Surrogate-model predictions

Compound; Method; Remark; Work of separation [J/m²]
Cu(111) on IrO2(100) (rutile structure); ML-estimated r²SCAN+rVV10; this method has passed no lab check, and failed one on pairs that react; 2.6
Zr(0001)/Ga₂O₃(010) (β-gallia type) interface; ML-estimated r²SCAN+rVV10; this method failed a lab check: a work of adhesion's change between two substrates; 4.2
monoclinic Cu₂GeSe₃(010) with a tetragonal Zr₅Te₄(100) overlayer; ML-estimated r²SCAN+rVV10; this method failed a lab check: work of separation; 1.1
P42/mnm TaO2(110) on P212121 BaGeO3(001); ML-estimated r²SCAN+rVV10; this method failed a lab check: work of separation; 1